Estimates, from a fitted model

# ML-estimated thermal conductivity k [W/(m K)]; ML-estimated elastic modulus E [GPa]; ML-estimated bulk modulus [GPa]; ML-estimated shear modulus [GPa]
La0.97Pd0.03Se 16.7 78 75 30
LiY0.83Lu0.17F4 4.60 92 82 35
Cmmm NaSc2F7 3.86 99 66 39
LaMn2Si1.5Au0.5 4.20 150 94 60
Sb1.8Cr0.2Te3 0.95 47.3 35.8 18
Na5Lu0.9La0.1W4O16 1.71 72 55 29
ZrCs2TeO6 3.43 173 112 71
Si3Ni2Ge4 37.1 148 118 58
Dy3TaV6O22 3.18 95 86 36
CoMgO7V2 2.59 124 87 48
CrOF 8.3 181 126 73
NLi4Li2PO4 2.20 115 67 48
BiTlO2 (R-3m, no. 166) 1.77 40.8 30.3 16
Gd2.97Fe5Pb0.03O12 4.43 182 157 70
BaSbB3 10.5 141 77 60
SnGe2.2Si0.8Te4 0.88 38.8 33.1 15
Cu3O12Sc2Si3 4.60 179 141 66
H6CrN4 4.15 38.7 24.3 15
Ag2K3I5 0.399 16.5 14.8 6.3
I2O7 5.6 58 28.2 24
Tm2C2S7 1.79 43.6 34.5 17
Ag2CsF3 0.471 24.8 33.7 9
ScAgS2 1.37 71 69 27
Sn2NaOF3 1.06 32.7 23.0 13
Ag12As4S13 0.332 20.2 28.6 7.6
CeFe0.8Co3.2P12 10.9 262 139 110
Cd0.9766Hg0.0234Te 3.06 38.0 40.8 14
Ni4ZrAs2 7.2 182 170 67
Al0.65In0.35As 7.8 92 72 37
Zn2Ge 21.4 91 71 36
Sr4TeP2 1.23 63 40.8 26
BiSr3KO6 1.47 106 80 42